Estimates from a network trained on simulations for real and hypothetical materials (not first-principles results)

ML-DFT-PBEsol run on Ni3Cd2Sn (space group P6/mmm) finished: modulus of rigidity = 54 GPa
ML-r²SCAN+rVV10 run on Pt2ScInTe5 (space group P-3m1) finished: modulus of rigidity = 19.0 GPa
ML-r²SCAN+D4 run on AgHgCl3 (space group P21/m) finished: modulus of rigidity = 6.4 GPa
ML-DFT-r2SCAN run on MnNi10Au (space group Cmmm) finished: modulus of rigidity = 88 GPa
ML-DFT-r2SCAN run on Ba2Pb(AsO4)2 (space group C2/m) finished: modulus of rigidity = 23.5 GPa
ML-DFT-r2SCAN run on Sc3HfMn4 (space group Pmmm) finished: modulus of rigidity = 38.4 GPa
ML-r²SCAN+rVV10 run on C10H16BrN3 (space group Cc) finished: modulus of rigidity = 4.78 GPa
ML-r²SCAN+rVV10 run on Sr3Cu2O4Br2 (space group I4/mmm) finished: modulus of rigidity = 39.7 GPa
ML-DFT-r2SCAN run on CuZnPb (space group P-4m2) finished: modulus of rigidity = 25.6 GPa
ML-DFT-r2SCAN run on V3MoN4 (space group P-6m2) finished: modulus of rigidity = 249 GPa
ML-DFT-r2SCAN run on Ti11Ni4 (space group Fm-3m) finished: modulus of rigidity = 51 GPa
ML-DFT-PBEsol run on In4CoTe12Ir7 (space group P63/mcm) finished: modulus of rigidity = 45.1 GPa
ML-DFT-r2SCAN run on LaPdY (space group Cc) finished: modulus of rigidity = 16.5 GPa
ML-r²SCAN+rVV10 run on ordered BaTe0.5Se2.5 (space group Pnma) finished: modulus of rigidity = 19.8 GPa
ML-r²SCAN+rVV10 run on Er2RhGa3 (space group Cm) finished: modulus of rigidity = 45.0 GPa
ML-r²SCAN+U+rVV10 run on Ra2TiOF6 (space group Cc) finished: modulus of rigidity = 29.8 GPa